To the reader: each result here is what a machine-learned model estimates the named functional would give, not a calculation or measurement. Some random noise has been added.

Question: For Fe on B's site next to interstitial Nb in h-BN (P63/mmc), what is the complex binding energy (> 0 is attractive) for neutral pair from neutral constituents in ML-predicted HSE06 hybrid DFT? Answer: 2.8 eV.
ML-predicted HSE06 hybrid DFT pairing energy for neutral pair from neutral constituents (isolated defects minus complex) for the Ba_Si–Y_Si pair in 4H-silicon carbide (P6₃mc, hexagonal): about 0.0 eV.
Modelling a vacancy on the zirconium sublattice complexed with silicon-site molybdenum in tetragonal ZrSiO₄ (zirconium orthosilicate) (I4₁/amd) with ML-predicted HSE06 hybrid DFT, one finds that the binding energy (positive if they attract) (between neutral defects) is 4.09 eV.
In this work, the binding energy of the complex (neutral pair from neutral constituents, energy cost of separating the pair) for the (Cl$_{\mathrm{i}}$ + Cr$_{\mathrm{Ge}}$) complex in quartz-type GeO$_{2}$ at the ML-predicted HSE06 hybrid DFT level is 2.4 eV.
Going by ML-predicted HSE06 hybrid DFT, the association energy for neutral pair from neutral constituents (energy cost of separating the pair) for a selenium-on-oxygen substitution complexed with a nitrogen interstitial in tetragonal SrTiO3 should be 0.0 eV.
The ML-predicted HSE06 hybrid DFT value of the binding energy (neutral defects, isolated defects minus complex) for zinc at an interstitial site adjacent to antimony at the titanium position in rutile titania is 0.0 eV.
The E_b (neutral defects, isolated defects minus complex) for C on O's site next to interstitial Li in theta-Al2O3 (C2/m), according to ML-predicted HSE06 hybrid DFT, is about 2.7 eV.
The ML-predicted HSE06 hybrid DFT number for the binding energy of the complex for neutral defects (> 0 is attractive) of interstitial Sc next to P substituting for Al in rhombohedral LaAlO3 (No. 167) is 2.0 eV.
The ML-predicted HSE06 hybrid DFT neutral complex binding energy for one tantalum atom in place of a host Mo atom as a nearest neighbour of hafnium on the Mo sublattice in 1L molybdenum disulfide is 0.33 eV.
The entry for a V_Ga-Fe_i pair in CuAu-I ordered GaInAs2 (an ordered alloy) records the ML-predicted HSE06 hybrid DFT binding energy of the complex for neutral pair from neutral constituents (energy released on pairing) as 3.7 eV.
With exchange and correlation described by ML-predicted HSE06 hybrid DFT, the binding energy E_b (neutral pair from neutral constituents, energy released on pairing) for a vacant Y site paired with La incorporated on the Y sublattice (Va_Y–La_Y) in C-type Y2O3 is about -0.6 eV.
The table lists the ML-predicted HSE06 hybrid DFT binding energy (positive if they attract) (between neutral defects) for Ca on Sr's site next to P on O's site in tetragonal SrTiO3 (I4/mcm) as 0.46 eV.
